| Crystal | Space group | Method | Remark | Result |
|---|---|---|---|---|
| Mg$_2$MnWN$_4$ (0001) surface | P3m1 | ML-r²SCAN+rVV10 | - | work function 3.3 eV |
| GaSb$_{0.6875}$P$_{0.3125}$/AlAs$_{0.3125}$P$_{0.1875}$Sb$_{0.5}$ heterojunction, pseudomorphic on Si$_{0.5625}$Ge$_{0.4375}$(001) | - | ML-HSE06+SOC | this method failed a lab check | hole barrier from the first layer into the second 0.6 eV |
| HfSiF$_8$ | Pnma | ML-r²SCAN+rVV10 | - | estimated band gap 7.1 eV |
| C$_{24}$H$_{32}$N$_2$NiO$_{10}$ (001) surface | P$\bar{1}$ | ML-r²SCAN+rVV10 | - | ionization potential 4.8 eV |